{"formula": "AlVO4 (aluminum vanadium oxide)", "sg": "I4_1/a", "case": "(001) slab", "xc": "ML-RPBE", "RPBE-calculated adsorption energy E_ads for CO [eV]": -0.2}
{"formula": "(11-22)-oriented intermetallic Zr5FeBi3 surface", "sg": "P6_3/mcm", "xc": "an ML model of the study of adsorption in HSE06+D4 (starting from r2SCAN's structures)", "H adsorption energy (HSE06+D4) [eV]": -1.3}